Crystal & Space group & Theory & Remark & Result \\
\hline
TaV2C & Cmcm & ML-r²SCAN & - & incompressibility 260 GPa \\
film of cubic Nb3Ge (100) on cubic BaO (100) & - & ML-r2SCAN+rVV10 with HSE06 band edges & this method failed a lab check & E_c − E_F at the interface 0.2 eV \\